Crystal; Symmetry; System; Functional; Remark; Acceptor ionization energy (−1/0) [eV]
Ba2GeSiP4; I-4; As on Si's site; ML-DFT-HSE06; further charges may be stable; 1.3
GaTeCl; No. 58; magnesium substituting for gallium; ML-r2SCAN+rVV10 with HSE06 band edges; further charges may be stable; 0.9
Ca₂ScTaO₆; No. 2; tellurium substituting for calcium; ML-DFT-HSE06; further charges may be stable; 4.4
Sr4Nb2O9; P63/m; C on O's site; ML-DFT-HSE06; further charges may be stable; 3.2